Rough figures, taken from calculations and perturbed at random

Calculations on a nearest-neighbor Al$_\text{Zn}$–In$_\text{Zn}$ pair in ZnSe with approximate hybrid DFT (HSE06) yield a pairing energy for Fermi energy at the valence band edge (isolated defects minus complex) of -0.27 eV.
With approximate hybrid DFT (HSE06), we obtain for a nearest-neighbor Au$_\text{Si}$–Ga$_\text{Si}$ pair in Si a pairing energy for neutral pair from neutral constituents (isolated defects minus complex) of 1.17 eV.
Calculations on a nearest-neighbor W$_\text{Hf}$–O$_\text{i}$ pair in monoclinic HfZrO$_{4}$ (Pc) (an ordered alloy) with approximate hybrid DFT (HSE06) yield an ε(+2/0) − E$_{v}$ of 1.55 eV.
Calculations on Ga on Ge's site next to N on O's site in rutile GeO2 (P42/mnm) with approximate hybrid DFT (HSE06) yield an ε(-1/-2) − E$_{v}$ of 2.83 eV.
With approximate hybrid DFT (HSE06), we obtain for a nearest-neighbor Fe$_\text{Ga}$–Sn$_\text{Ga}$ pair in β-Ga$_{2}$O$_{3}$ a pairing energy for Fe$_\text{Ga}$′ + Sn$_\text{Ga}^{•}$ -> (Fe$_\text{Ga}$–Sn$_\text{Ga}$)$^{×}$ (isolated defects minus complex) of 0.86 eV.
Calculations on a nearest-neighbor N$_\text{O}$–Va$_\text{Zn}$ pair in monoclinic InGaZnO$_{4}$ (P2/m) (an ordered alloy) with approximate hybrid DFT (HSE06) (remark: N_O–v_Zn(+2) can rearrange into a lower defect; the host may rearrange around N_O–v_Zn(+2); the host may rearrange around N_O–v_Zn(+1); N_O–v_Zn can rearrange into a lower defect) yield an ε(+2/+1) − E$_{v}$ of 2.03 eV.
Calculations on Ti migration by the interstitial mechanism in WS2 (P63/mmc) (bulk 2H, charge +2, unpaired electrons: 2) with approximate DFT (r2SCAN) (remark: r2SCAN's barrier changed by -0.15 eV from the smaller supercell to the larger, so it may not be converged in the cell's size) yield a 2D migration barrier in the (0 0 1) plane of 0.89 eV.
Calculations on a nearest-neighbor Ca$_\text{Hf}$–N$_\text{O}$ pair in baddeleyite-type HfO$_{2}$ with approximate hybrid DFT (HSE06) (remark: the host may rearrange around Ca_Hf–N_O(+5); Ca_Hf–N_O(+5) may not be converged; the host may rearrange around Ca_Hf(0); N_O(+5) may not be converged) yield a pairing energy for Ca$_\text{Hf}^{×}$ + N$_\text{O}^{•••••}$ -> (Ca$_\text{Hf}$–N$_\text{O}$)$^{•••••}$ (isolated defects minus complex) of 1.58 eV.
Calculations on a nearest-neighbor S$_\text{N}$–Zn$_\text{Ga}$ pair in GaN with approximate hybrid DFT (HSE06) yield a pairing energy for neutral pair from neutral constituents (isolated defects minus complex) of 3.83 eV.
Calculations on a nearest-neighbor F$_\text{S}$–H$_\text{i}$ pair in 2H-MoS$_{2}$ with approximate hybrid DFT (HSE06) yield a pairing energy for F$_\text{S}^{×}$ + H$_\text{i}$′ -> (F$_\text{S}$–H$_\text{i}$)′ (isolated defects minus complex) of 1.06 eV.
Calculations on diffusion of interstitial N in W with approximate DFT (r2SCAN) yield a three-dimensional migration energy of 0.81 eV.
Calculations on a nearest-neighbor F$_\text{O}$–S$_\text{O}$ pair in α-quartz SiO$_{2}$ (P3$_{2}$21) with approximate hybrid DFT (HSE06) yield a pairing energy for F$_\text{O}$′ + S$_\text{O}^{×}$ -> (F$_\text{O}$–S$_\text{O}$)′ (isolated defects minus complex) of 0.72 eV.
With approximate hybrid DFT (HSE06), we obtain for a nearest-neighbor Hf$_\text{Al}$–Va$_\text{N}$ pair in AlN an ε(+1/0) − E$_{v}$ of 3.76 eV.
Calculations on Ge on Zr's site next to interstitial O in monoclinic ZrO2 (P21/c) with approximate hybrid DFT (HSE06) yield an E$_{c}$ − ε(+1/0) of 3.89 eV.
With approximate hybrid DFT (HSE06), we obtain for a nearest-neighbor C$_\text{Al}$–Ge$_\text{Al}$ pair in alpha-Al$_{2}$O$_{3}$ (R$\bar{3}$c) a pairing energy for C$_\text{Al}^{•}$ + Ge$_\text{Al}^{•}$ -> (C$_\text{Al}$–Ge$_\text{Al}$)$^{••}$ (isolated defects minus complex) of 0.81 eV.
With approximate hybrid DFT (HSE06), we obtain for a nearest-neighbor Ge$_\text{Si}$–O$_\text{C}$ pair in 4H-SiC (P6$_{3}$mc) a pairing energy for Ge$_\text{Si}^{×}$ + O$_\text{C}^{×}$ -> (Ge$_\text{Si}$–O$_\text{C}$)$^{×}$ (isolated defects minus complex) of 0.16 eV.
Calculations on Va$_\text{Al}$-mediated Pt$_\text{Al}$ diffusion in Al with approximate DFT (r2SCAN) yield a three-dimensional migration energy of 1.04 eV.
With approximate DFT (r2SCAN), we obtain for Au migration by the interstitial mechanism in BN (P63/mmc) (hexagonal, charge +1) a 2D migration barrier in the (0 0 1) plane of 0.14 eV.
Calculations on a nearest-neighbor Mg$_\text{Si}$–P$_\text{Si}$ pair in β-Si$_{3}$N$_{4}$ with approximate hybrid DFT (HSE06) yield a pairing energy for Mg$_\text{Si}^{×}$ + P$_\text{Si}^{•}$ -> (Mg$_\text{Si}$–P$_\text{Si}$)$^{•}$ (isolated defects minus complex) of 0.49 eV.
With approximate hybrid DFT (HSE06), we obtain for a nearest-neighbor Mg$_\text{In}$–Ti$_\text{In}$ pair in bixbyite In$_{2}$O$_{3}$ (Ia$\bar{3}$) a pairing energy for neutral pair from neutral constituents (isolated defects minus complex) of 1.96 eV.
With approximate DFT (r2SCAN), we obtain for Cl migration by the interstitial mechanism in LaAlO3 (R-3c) (rhombohedral, charge +1) a three-dimensional migration energy of 1.68 eV.
Calculations on a nearest-neighbor P$_\text{Si}$–Va$_\text{O}$ pair in zircon-type ZrSiO$_{4}$ with approximate hybrid DFT (HSE06) yield a pairing energy for neutral pair from neutral constituents (isolated defects minus complex) of 1.66 eV.
With approximate hybrid DFT (HSE06), we obtain for a nearest-neighbor C$_\text{Ge}$–S$_\text{Ge}$ pair in Ge a pairing energy for Fermi energy at mid-gap (isolated defects minus complex) of 0.66 eV.
With approximate hybrid DFT (HSE06), we obtain for Al on Sc's site next to F on O's site in cubic Sc2O3 (Ia-3) a pairing energy for Al$_\text{Sc}^{×}$ + F$_\text{O}$′ -> (Al$_\text{Sc}$–F$_\text{O}$)′ (isolated defects minus complex) of 0.18 eV.
With approximate hybrid DFT (HSE06), we obtain for N on O's site next to Sr on La's site in hexagonal La2O3 (P-3m1) (remark: the host may rearrange around N_O–Sr_La(+4); N_O–Sr_La(+4) may not be converged) an ε(+4/+3) − E$_{v}$ of 1.15 eV.
Calculations on Y on Sn's site next to a vacancy of O in α-SnO (P4/nmm) with approximate hybrid DFT (HSE06) (remark: Y_Sn–v_O(+1) has rearranged away from the named sites) yield a pairing energy for Fermi energy at the conduction band edge (isolated defects minus complex) of 0.24 eV.
With approximate hybrid DFT (HSE06), we obtain for a nearest-neighbor As$_\text{Ga}$–Te$_\text{As}$ pair in GaAs a pairing energy for As$_\text{Ga}^{×}$ + Te$_\text{As}^{•}$ + e⁻ -> (As$_\text{Ga}$–Te$_\text{As}$)$^{×}$ (isolated defects minus complex) of 0.26 eV.
With approximate DFT (r2SCAN), we obtain for Va$_\text{Ni}$-mediated Au$_\text{Ni}$ diffusion in orthorhombic NiSi (Pnma) a migration barrier E$_{m}$ in the [0 1 0] direction of 2.82 eV.
Calculations on Ag migration by the vacancy mechanism in TaN (P-6m2) (WC-type, on Ta's site, paired with a vacancy of Ta) with approximate DFT (r2SCAN) yield a 2D migration barrier in the (0 0 1) plane of 2.98 eV.